# Properties predicted by machine learning for real and hypothetical materials (not calculations)

ML-r²SCAN run on Y₂NiPtAl₄ (Amm2) finished: average sound speed v_avg = 3.5 km s⁻¹
ML-r²SCAN run on ThHfO₄ (C2/c) finished: average sound speed v_avg = 3.2 km s⁻¹
ML-r²SCAN run on Sc₆UO₁₂ (R3̄) finished: average sound speed v_avg = 4.1 km s⁻¹
ML-r²SCAN run on Mg₃Ti₄Ga₂Ni₂₇ (P4/mmm) finished: average sound speed v_avg = 3.8 km s⁻¹
ML-r²SCAN run on Sr₃Cu₂ (P3̄m1) finished: average sound speed v_avg = 1.9 km s⁻¹
ML-r²SCAN run on Lu₃AlY₄ (P4/mmm) finished: average sound speed v_avg = 2.5 km s⁻¹
ML-r²SCAN run on SrPt₂Cu₃ (P6̄m2) finished: average sound speed v_avg = 2.4 km s⁻¹
ML-r2SCAN+U run on Ba₆InCr(BO₃)₆ (P4̄m2) finished: average sound speed v_avg = 3.3 km s⁻¹
ML-r²SCAN run on Sr₃Al₃NbGe₂O₁₄ (P321) finished: average sound speed v_avg = 3.9 km s⁻¹
ML-r2SCAN+U run on Ba2CaCuAl2F14 (C2/c) finished: average sound speed v_avg = 3.0 km s⁻¹
ML-r²SCAN run on TlSc₂S₃ (P3̄m1) finished: average sound speed v_avg = 2.9 km s⁻¹
ML-r²SCAN run on NiPdPt₄Rh₄ (F4̄3m) finished: average sound speed v_avg = 2.9 km s⁻¹
ML-r²SCAN run on Ba₆InCu₄Ni₇S (P1) finished: average sound speed v_avg = 1.9 km s⁻¹
ML-r²SCAN run on LaPdSn2 (P21/m) finished: average sound speed v_avg = 2.2 km s⁻¹
ML-r²SCAN run on La3Al15Cu2Ni2PdRh (Imm2) finished: average sound speed v_avg = 4.0 km s⁻¹
ML-r²SCAN run on Ti₁₆Cd₃Ga₃Co₂ (P4/mmm) finished: average sound speed v_avg = 3.4 km s⁻¹
ML-r²SCAN run on Hf7Cu29PdPt9 (F-43m) finished: average sound speed v_avg = 2.6 km s⁻¹
ML-r2SCAN+rVV10 run on SiBr₃ (C2/m) finished: average sound speed v_avg = 1.4 km s⁻¹
ML-r²SCAN run on CaLaSc₆Ga₄ (P6₃/mmc) finished: average sound speed v_avg = 3.3 km s⁻¹
ML-r²SCAN run on RaReO₄ (I4₁/a) finished: average sound speed v_avg = 1.8 km s⁻¹
ML-r²SCAN run on Y₂Pt₂Ga (Immm) finished: average sound speed v_avg = 2.2 km s⁻¹
ML-r²SCAN run on Y₃Ir₂Pd₂NiAl (Amm2) finished: average sound speed v_avg = 2.4 km s⁻¹
ML-r²SCAN run on Sr₇Au₃ (P6₃mc) finished: average sound speed v_avg = 1.4 km s⁻¹
ML-r²SCAN run on TaPd₄In (C2/m) finished: average sound speed v_avg = 2.1 km s⁻¹